Wherever a method is named below, the value is a machine-learned estimate of what it would give, not a calculation or measurement. Some random noise has been added.

Q: What is the ML-estimated HSE06 hybrid DFT pairing energy (neutral defects, isolated defects minus complex) for Br(S)-W(i) in tungstenite (tungsten disulphide) (No. 194)? A: about -0.1 eV.
ML-estimated HSE06 hybrid DFT | a defect pair of an interstitial Na atom and a Te atom occupying an O lattice site in tetragonal germania | Eb (neutral pair from neutral constituents, positive if bound) | -0.6 eV
Our ML-estimated HSE06 hybrid DFT estimate of the E_bind for neutral defects (positive = bound) for the carbon–selenium complex (C_O–Se_O) in beta-Ga₂O₃ (C2/m, no. 12) is 0.4 eV.
ML-estimated HSE06 hybrid DFT E_bind (positive = bound) for neutral defects for a strontium vacancy defect neighboring sulfur at an interstitial site (Vac_Sr–S_i) in tetragonal strontium titanate (I4/mcm, tetragonal): 3.09 eV.
With exchange and correlation described by ML-estimated HSE06 hybrid DFT, the binding energy (positive if bound) for neutral pair from neutral constituents for Ba on W's site next to Hf on W's site in 2H-WSe2 (P63/mmc) is 0.6 eV.
In this work, the pair dissociation energy (energy needed to split the neutral pair into isolated neutral defects) for the first-neighbour pair formed by vanadium substituting for W and chromium substituting for W in 1L WS₂ at the ML-estimated HSE06 hybrid DFT level is 1.3 eV.
With the ML-estimated HSE06 hybrid DFT functional, the complex binding energy (energy cost of separating the pair) for neutral defects for the complex formed by a Ti dopant on an In site and a Br dopant on an As site in CuAu-I ordered As2GaIn (P-4m2, tetragonal, ordered alloy) works out to 0.2 eV.
With the ML-estimated HSE06 hybrid DFT functional, the association energy for neutral defects (energy cost of separating the pair) for Zr on La's site next to interstitial O in hexagonal La2O3 (P-3m1) works out to 3.8 eV.
[ML-estimated HSE06 hybrid DFT] The binding energy of the complex (neutral defects, positive = bound) for a Cr–As defect pair ($\mathrm{Cr_{i}}$–$\mathrm{As_{C}}$) in 4H-SiC is 0.41 eV.
